Machine-learning estimates, not calculations

{"compound": "hexagonal SrAg5(10-10)/monoclinic Nb2Se(100) interface", "method": "ML-r2SCAN+rVV10", "work of separation [J/m2]": 1.39}
{"compound": "P63mc InN(11-20) on I-4 ZnAl2Te4(100)", "method": "ML-r2SCAN+rVV10", "work of separation [J/m2]": 0.48}
{"compound": "hexagonal AuSn(10-10)/orthorhombic SrRuO3(010) interface", "method": "ML-r2SCAN+rVV10", "work of separation [J/m2]": 1.39}
{"compound": "Fm-3m Ni(111) on Fm-3m BaF2(111)", "method": "ML-r2SCAN+rVV10", "remark": "this method failed a lab check: work of separation", "work of separation [J/m2]": 0.63}
{"compound": "hexagonal Dy(10-11)/bcc Mo(110) interface", "method": "ML-r2SCAN+rVV10", "work of separation [J/m2]": 3.44}
{"compound": "P63/mmc Tl(10-10) on P-31m Ta2N(10-10)", "method": "ML-r2SCAN+rVV10", "work of separation [J/m2]": 1.89}
{"compound": "monoclinic NbTe2(20-1)/hexagonal Nb2GaC(0001) interface", "method": "ML-r2SCAN+rVV10", "work of separation [J/m2]": 2.17}
{"compound": "cubic CoAl(110)/tetragonal YB4(110) interface", "method": "ML-r2SCAN+rVV10", "work of separation [J/m2]": 3.66}
{"compound": "cubic Co2MnGa(110)/body-centered tetragonal In(101) interface", "method": "ML-r2SCAN+rVV10", "work of separation [J/m2]": 2.2}
{"compound": "tetragonal MoO2(100)/chalcopyrite CuBS2(101) interface", "method": "ML-r2SCAN+rVV10", "remark": "this method failed a lab check: work of separation", "work of separation [J/m2]": 0.8}
{"compound": "Sr(001) on W-ended WC(0001) (tungsten carbide structure)", "method": "ML-r2SCAN+rVV10", "remark": "this method has passed no lab check, and failed one on pairs that react", "work of separation [J/m2]": 1.83}
{"compound": "Heusler Co2FeSi(111)/rhombohedral NaTmS2(0001) interface", "method": "ML-r2SCAN+rVV10", "remark": "this method failed a lab check: work of separation", "work of separation [J/m2]": 1.03}